A fitted model's guesses for known or invented materials:

With an ML model of a dielectric-dependent hybrid with spin–orbit coupling, we obtain for the β-In0.25Al0.75GaO3/β-In0.5Al0.5GaO3 heterojunction grown on β-AlIn0.25Ga0.75O3(−201) (remark: this method failed a lab check) an electron barrier from the first layer into the second of -0.4 eV. With an ML model of a dielectric-dependent hybrid with spin–orbit coupling, we obtain for the YGaO3/Ag0.5Na0.5SbO3 heterojunction grown on BaZr0.75Hf0.25O3(001) (remark: this method failed a lab check) an electron barrier from the first layer into the second of -3.0 eV. With an ML model of a dielectric-dependent hybrid with spin–orbit coupling, we obtain for the PbTi0.25Zr0.75O3/BaSnO3 heterojunction grown on Ba0.5Pb0.5SnO3(001) (remark: this method failed a lab check) an electron barrier from the first layer into the second of -1.4 eV. With an ML model of a dielectric-dependent hybrid with spin–orbit coupling, we obtain for the LaGaO3/LaScO3 heterojunction grown on SrTiO3(001) (remark: this method failed a lab check) an electron barrier from the first layer into the second of 0.6 eV. With an ML model of a dielectric-dependent hybrid with spin–orbit coupling, we obtain for CaSnO3/CaHf0.5Sn0.5O3 on PrScO3(001) (remark: this method failed a lab check) an electron barrier from the first layer into the second of 2.1 eV. Calculations on LaGaO3/Sr0.5Pb0.5Sn0.5Ti0.5O3 on Sr0.5Pb0.5Sn0.5Ti0.5O3(001) with an ML model of a dielectric-dependent hybrid with spin–orbit coupling (remark: this method failed a lab check) yield an electron barrier from the first layer into the second of -1.0 eV. With an ML model of a dielectric-dependent hybrid with spin–orbit coupling, we obtain for the SrTi0.5Zr0.5O3/Ba0.5Ca0.5Sn0.75Ti0.25O3 heterojunction grown on SrZrO3(001) (remark: this method failed a lab check) an electron barrier from the first layer into the second of -0.2 eV. With an ML model of a dielectric-dependent hybrid with spin–orbit coupling, we obtain for La0.5Bi0.5LuO3/KTaO3 on Ba0.5Pb0.5Hf0.75Ti0.25O3(001) (remark: this method failed a lab check) an electron barrier from the first layer into the second of -1.2 eV. Calculations on the Ca0.5Sr0.5TiO3/LaAlO3 heterojunction grown on CaTiO3(001) with an ML model of a dielectric-dependent hybrid with spin–orbit coupling (remark: this method failed a lab check) yield an electron barrier from the first layer into the second of 1.8 eV. Calculations on the Na0.5K0.5SbO3/Pb0.5Sr0.5HfO3 heterojunction grown on AgTa0.25Nb0.75O3(001) with an ML model of a dielectric-dependent hybrid with spin–orbit coupling (remark: this method failed a lab check) yield an electron barrier from the first layer into the second of 3.2 eV. Calculations on the PbGe0.25Hf0.75O3/KNb0.25Ta0.75O3 heterojunction grown on La0.5Bi0.5ScO3(001) with an ML model of a dielectric-dependent hybrid with spin–orbit coupling (remark: this method failed a lab check) yield an electron barrier from the first layer into the second of -0.7 eV. With an ML model of a dielectric-dependent hybrid with spin–orbit coupling, we obtain for the LaLu0.25Al0.75O3/NaSb0.5Ta0.5O3 heterojunction grown on SrTiO3(001) (remark: this method failed a lab check) an electron barrier from the first layer into the second of -1.4 eV.